Estimated by a model fitted to DFT

Compound; Method; Remark; Result
cubic Pd13Te3 (100)/cubic BaSe (100) interface; estimated r²SCAN+rVV10; this method failed a lab check: work of separation; work of interfacial separation 1.23 J/m2
α-W (110)/tetragonal ZrSiSe (001) interface; estimated r²SCAN+rVV10; -; work of interfacial separation 1.81 J/m2
Os (0001)/TiO2-terminated SrTiO3 (001) interface; estimated r²SCAN+rVV10; this method failed a lab check: a work of adhesion's change between two substrates; work of separation (WoS) 1.71 J/m2
WC-type MoP (0001)/cubic ZnS (110) interface; estimated r²SCAN+rVV10; this method failed a lab check: work of separation; work of interfacial separation 2.32 J/m2
δ-Ni2Si (001)/tetragonal Ta5Si3 (101) interface; estimated r²SCAN+rVV10; -; work of interfacial separation 4.53 J/m2
P42/mnm IrO2(110) on P4132 Nb3Al2C(100); estimated r²SCAN+rVV10; -; work of interfacial separation 4.38 J/m2
hexagonal Pd2Ge (10-10)/tetragonal CuBSe2 (101) interface; estimated r²SCAN+rVV10; this method failed a lab check: work of separation; work of interfacial separation 1.64 J/m2
B2 HoRh (110)/tetragonal Hf3Te2 (001) interface; estimated r²SCAN+rVV10; -; work of interfacial separation 1.13 J/m2
fcc Au (110)/Mn5Si3-type Y5Si3 (10-10) interface; estimated r²SCAN+rVV10; -; work of interfacial separation 3.51 J/m2
bcc V (110)/hexagonal Pt2Ge (10-11) interface; estimated r²SCAN+rVV10; -; work of interfacial separation 4.85 J/m2
P-3m1 HfTe2(0001) on Fm-3m Pd(111); estimated r²SCAN+rVV10; -; work of interfacial separation 1.42 J/m2
Ni (111)/TiAl-terminated Ti3AlN (111) interface; estimated r²SCAN+rVV10; this method has passed no lab check, and failed one on pairs that react; work of separation (WoS) 4.94 J/m2
Pt (001)/W2C (101) interface; estimated r²SCAN+rVV10; this method has passed no lab check, and failed one on pairs that react; work of separation (WoS) 4.91 J/m2
Fd-3m LiGa(111) on Pm-3m Sc3InN(111); estimated r²SCAN+rVV10; -; work of interfacial separation 1.63 J/m2
TaN (10-11) (P-62m)/orthorhombic ZrTe5 (010) interface; estimated r²SCAN+rVV10; -; work of interfacial separation 0.88 J/m2
tetragonal Mo5Si3 (101)/orthorhombic Cu3Sn (100) interface; estimated r²SCAN+rVV10; -; work of interfacial separation 3.06 J/m2